Machine-learning estimates, not calculations

Pm-3m HfIr3(111) on P21 Te2O5(001) / ML-estimated r2SCAN+rVV10 (remark: this method failed a lab check: work of separation) / work of separation per unit area: 1.9 J m-2